ML-r²SCAN predicts that tetragonal rubidium indium selenide RbInSe2 (#122) has an electronic permittivity of 4.83.